Rough figures, taken from calculations and perturbed at random

approximate HSE gives a N–Sc defect pair (N(O)–Sc(Hf)) in monoclinic HfO2 an ε(+1/-2) − E_v of 2.7 eV.